Predictions of a model fitted to DFT for known or invented materials:

[ML-r²SCAN] Mg5Ca2O7 in R-3m, no. 166: electronic dielectric permittivity εel (r2SCAN meta-GGA) = 3.19
[ML-r2SCAN+rVV10] orthorhombic Ba2ZnAs2(010) on bcc V(110) (remark: this method failed a lab check): work of separation per unit area = 1.65 J/m2
[ML-HSE06+SOC] GaAs–In0.25Ga0.75As0.3125P0.6875 heterointerface, strained to Ge (110) (remark: this method failed a lab check): valence-band offset (first layer minus the second layer) = 0.27 eV
[ML-DD-r2SCANH with spin-orbit coupling] silver tantalate in Pbcn, no. 60: estimated band-gap energy = 3.77 eV
[ML-r²SCAN] Ge9Te4S16 in I-4, no. 82: ΔHf = -0.28 eV/atom
[ML-r²SCAN] NaBe2YO4 in Pmn2_1, no. 31, (120) surface: ionization potential = 5.01 eV
[ML-r2SCAN+rVV10 with HSE06 band edges] SiO2(110) [I-42d] grown on cubic InAs(110): valence-band offset (film minus the substrate) = -4.04 eV
[ML-r2SCAN+U] Mg2GaVO6 in P21/c: ΔHf = -2.53 eV/atom
[ML-r2SCAN+rVV10] InCuGeS3O2 in P21/c, (010) surface: ionization potential = 5.91 eV
[ML-r²SCAN] Na26YNb7O32 in P1, no. 1: estimated band-gap energy = 3.82 eV
[ML-r2SCAN with hybrid band edges] single-layer WS2 channel with an a-La2Si2O7 dielectric (remark: a learned potential made the glass; this method failed a lab check): conduction band offset (insulator relative to the semiconductor) = 3.00 eV
[ML-r²SCAN] CsAuSiS4 in R-3, no. 148, (0001) surface: ionization potential = 4.51 eV
[ML-r²SCAN] K3AgHgSb2 in Pc, no. 7, (001) surface: specific surface energy = 0.21 J/m2
[ML-r2SCAN+rVV10 with HSE06 band edges] zirconium tungstate in C2/m, no. 12, zirconium self-interstitial, optimal growth conditions for forming the defect (remark: further charges may be stable): formation energy with the Fermi level at midgap = 0.11 eV
[ML-r2SCAN+rVV10] Cr2TeSeIBr in Pm: ΔHf = -0.73 eV/atom
[ML-r²SCAN] TiGe25Os14 in P-4, no. 81, (110) surface: ionization potential = 4.73 eV